Approximate values from a learned model:

With ML-r²SCAN with HSE06 band edges, we obtain for the Ir2Si–N-terminated diamond(001) interface (remark: this method failed a lab check) a Schottky barrier to the conduction band of 3.28 eV.
Calculations on TiB2 on AlN(000-1) with ML-r²SCAN with HSE06 band edges (remark: this method failed a lab check) yield a Schottky barrier to the conduction band of 0.62 eV.
With ML-r²SCAN with HSE06 band edges, we obtain for the CoSn2–6H-SiC(000-1) interface (remark: this method failed a lab check) a Schottky barrier to the conduction band of 1.39 eV.
With ML-r²SCAN with HSE06 band edges, we obtain for the RuGa–H-terminated diamond(111) interface (remark: this method failed a lab check) a Schottky barrier to the conduction band of 4.80 eV.
Calculations on Mo on 3C-SiC(110) with ML-r²SCAN with HSE06 band edges (remark: this method failed a lab check) yield a Schottky barrier to the conduction band of 0.45 eV.
With ML-r²SCAN with HSE06 band edges, we obtain for NiSb on Ge(001) (remark: this method failed a lab check) a Schottky barrier to the conduction band of 0.63 eV.
With ML-r²SCAN with HSE06 band edges, we obtain for Nb2Se3 on AlN(000-1) (remark: this method failed a lab check) a Schottky barrier to the conduction band of 3.24 eV.
Calculations on the Pd3Pb–ZnO(10-10) interface with ML-r²SCAN with HSE06 band edges (remark: this method failed a lab check) yield a Schottky barrier to the conduction band of 0.26 eV.
Calculations on the NiZn–O-terminated diamond(001) interface with ML-r²SCAN with HSE06 band edges (remark: this method failed a lab check) yield a Schottky barrier to the conduction band of 3.37 eV.
With ML-r²SCAN with HSE06 band edges, we obtain for the VNi2Ga–ZnS(001) interface (remark: this method failed a lab check) a Schottky barrier to the conduction band of 1.21 eV.
Calculations on Pd2B on diamond(110) with ML-r²SCAN with HSE06 band edges (remark: this method failed a lab check) yield a Schottky barrier to the conduction band of 4.26 eV.
Calculations on the Ni3Sn4–BeTe(110) interface with ML-r²SCAN with HSE06 band edges (remark: this method failed a lab check) yield a Schottky barrier to the conduction band of 1.80 eV.
With ML-r²SCAN with HSE06 band edges, we obtain for the VPt–α-Ga2O3(11-20) interface (remark: this method failed a lab check) a Schottky barrier to the conduction band of 0.68 eV.
With ML-r²SCAN with HSE06 band edges, we obtain for the NbPd3–GaN(10-10) interface (remark: this method failed a lab check) a Schottky barrier to the conduction band of 0.81 eV.
With ML-r²SCAN with HSE06 band edges, we obtain for the CuAl2–Ge(110) interface (remark: this method failed a lab check) a Schottky barrier to the conduction band of 0.60 eV.
Calculations on MnB on AlGaN2(0001) with ML-r²SCAN with HSE06 band edges (remark: this method failed a lab check) yield a Schottky barrier to the conduction band of 1.86 eV.
Calculations on PdSn4 on InP(110) with ML-r²SCAN with HSE06 band edges (remark: this method failed a lab check) yield a Schottky barrier to the conduction band of 0.40 eV.
Calculations on the ZrW2–AlN(10-10) interface with ML-r²SCAN with HSE06 band edges (remark: this method failed a lab check) yield a Schottky barrier to the conduction band of 2.63 eV.
With ML-r²SCAN with HSE06 band edges, we obtain for the TaCr2–CdTe(001) interface (remark: this method failed a lab check) a Schottky barrier to the conduction band of 0.47 eV.
Calculations on the IrSn–Si(001) interface, with P segregation with ML-r²SCAN with HSE06 band edges (remark: this method failed a lab check) yield a Schottky barrier to the conduction band of 0.51 eV.
Calculations on the Y2Au–β-Ga2O3(100) interface with ML-r²SCAN with HSE06 band edges (remark: this method failed a lab check) yield a Schottky barrier to the conduction band of 0.06 eV.
With ML-r²SCAN with HSE06 band edges, we obtain for YIn3 on CdZnTe2(001) (remark: this method failed a lab check) a Schottky barrier to the conduction band of 0.26 eV.
Calculations on the Hf2Cu–AlP(001) interface with ML-r²SCAN with HSE06 band edges (remark: this method failed a lab check) yield a Schottky barrier to the conduction band of 0.42 eV.
Calculations on the PdCoO2–3C-SiC(001) interface with ML-r²SCAN with HSE06 band edges (remark: this method failed a lab check) yield a Schottky barrier to the conduction band of 0.31 eV.
Calculations on YSn3 on InAlP2(110) with ML-r²SCAN with HSE06 band edges (remark: this method failed a lab check) yield a Schottky barrier to the conduction band of 1.06 eV.
Calculations on the NiZn–Si(110) interface with ML-r²SCAN with HSE06 band edges (remark: this method failed a lab check) yield a Schottky barrier to the conduction band of 0.48 eV.
Calculations on the Pt3Pb–ZnO(10-10) interface with ML-r²SCAN with HSE06 band edges (remark: this method failed a lab check) yield a Schottky barrier to the conduction band of 0.30 eV.
Calculations on the La2Sn5–Ga2AsSb(001) interface with ML-r²SCAN with HSE06 band edges (remark: this method failed a lab check) yield a Schottky barrier to the conduction band of -0.09 eV.
Calculations on VIr3 on Si(110) with ML-r²SCAN with HSE06 band edges (remark: this method failed a lab check) yield a Schottky barrier to the conduction band of 0.67 eV.
Calculations on Pt5Ga3 on Ge(001) with ML-r²SCAN with HSE06 band edges (remark: this method failed a lab check) yield a Schottky barrier to the conduction band of 0.65 eV.
With ML-r²SCAN with HSE06 band edges, we obtain for the TiNi–CdS(10-10) interface (remark: this method failed a lab check) a Schottky barrier to the conduction band of 0.07 eV.
With ML-r²SCAN with HSE06 band edges, we obtain for the Re–3C-SiC(001) interface (remark: this method failed a lab check) a Schottky barrier to the conduction band of 0.55 eV.